Surrogate-model predictions

| crystal | symmetry | system | functional | remark | charge-state transition level (0/+1) referenced to the VBM [eV] |
|---|---|---|---|---|---|
| 4H-SiC | P63mc | Al on Si's site next to interstitial Ni | estimated HSE06 | shallow levels aren't counted | 0.65 |